Provenance: each value below was estimated by a machine-learned model emulating the named method, and none was calculated or measured. Some random noise has been added.

Here the best-site segregation energy for As substituting for Ge at the interface that Ge(111) forms with Er5Si3 (remark: an idealized interface) is given by ML-predicted r2SCAN as -2.2 eV.
Property: defect binding energy (pair and separate parts all uncharged, positive means bound); system: one P atom in place of a host Ge atom next to Hf occupying one Ge site in germanium; ML-predicted HSE06 value: 1.4 eV.
In ML-predicted HSE06, the binding energy associated with the Ta_i defect and one Ba atom in place of a host Ge atom in adjacent positions in the SiGe (F-43m) lattice (remark: all defects neutral) is 2.73 eV.
The value we adopt for the ML-predicted r2SCAN best-site segregation energy of the YGa2 (relaxed from COD 1523117)/Si(111) heterointerface hosting the Ru interstitial (remark: an idealized interface) is -1.7 eV.
The table lists the ML-predicted r2SCAN relaxed work of separation (impurity left on the energetically preferred surface) for the TiN(001)/Al-ended V2AlC(0001) (211 MAX structure) junction incorporating 0.15 ML of S (remark: not checked against measurements) as about 0.19 J/m2.
The predicted interfacial dopant segregation energy for HfGa2 on Ge(001) with substitutional B at the interface (remark: an idealized interface), using ML-predicted r2SCAN, is -0.74 eV.
Applied to SiGe, ordered as zinc blende (the real alloy is random) containing substitutional S on the Si site and the Y_Ge substitutional defect as nearest neighbours, ML-predicted HSE06 gives the complex binding energy (sum of the two neutral formation energies minus that of the neutral pair) as 3.2 eV.
Modelling a single Al interstitial adjacent to Mo at an interstitial site in GaSb (F-43m) with ML-predicted HSE06, one finds that the binding energy (neutral pair relative to its separate neutral parts, positive if bound) is 0.90 eV.
Estimated bulk-to-interface transfer energy (dopant energy at the best interface site minus that in the semiconductor) for NbCo2Ga on Si(001) with one N atom in place of a host Si atom at the interface (remark: an idealized interface) (ML-predicted r2SCAN): -2.62 eV.
Method: ML-predicted HSE06; property: neutral binding energy (referenced to the two isolated neutral defects, positive if pairing is favoured); structure: the 1NN complex of the Mo monovacancy with the Ni interstitial in bulk 2H-MoS2; value: 3.2 eV.
[ML-predicted HSE06] The association energy (energy released on pairing, with all species neutral) for SiGe with the O_Si substitutional defect sitting right next to Ag at a site normally held by Si is 1.0 eV.
Question: For an interstitial Cu atom at the Si(001) face beneath a layer of amorphous In0.9P0.1O1.6 (remark: an idealized interface; a learned potential made the glass), what is the bulk-to-interface transfer energy (dopant energy at the best interface site minus that in the semiconductor) in ML-predicted r2SCAN? Answer: -0.6 eV.
ML-predicted r2SCAN+rVV10 predicts the work of adhesion (energy per area to part the interface into relaxed surfaces, leaving the impurity where the energy is lower) for RuAl(110) deposited over H at an areal density of 6.5 nm^-2 on NbB(111) (CrB structure) (remark: this method has passed no lab check, and failed one on pairs that react) to be 3.10 J/m2.
